Estimated by a model fitted to DFT

[ML-predicted hybrid DFT (HSE06)] ferroelectric orthorhombic HfO2, In(Hf)-H(i) associate: binding energy (In(Hf)⁻¹ + H(i)⁺¹ ⇌ (In(Hf)-H(i))⁰, positive if bound) = 0.4 eV